Crystal; Symmetry; Case; Method; Remark; Result
LuTcO3; Pm-3m, No. 221; neutral O-site vacancy (V_O), O-rich conditions; ML-r²SCAN; -; ΔEf 4.20 eV
NaI(100) [Fm-3m]/TaP(103) [I41md] interface; -; -; ML-r²SCAN+rVV10; this method failed a lab check; work of separation (WoS) 0.41 J/m2